Estimated by a model fitted to DFT

ML-HSE06 gives the 1NN complex of an extra Li atom between lattice sites with S at a site normally held by C in 4H-SiC (remark: shallow levels aren't counted) a ε(+3/+1) above the valence band maximum of 1.7 eV.